Estimates for ideal, clean interfaces

formula & method & remark & work of separation [J/m²] \\
\hline
hexagonal Ti (0001)/cubic Xe (100) interface & ML-r2SCAN+rVV10 & this method failed a lab check: work of separation & 0.2 \\
bct In (110)/cubic V$_{3}$Si (100) interface & ML-r2SCAN+rVV10 & - & 2.45 \\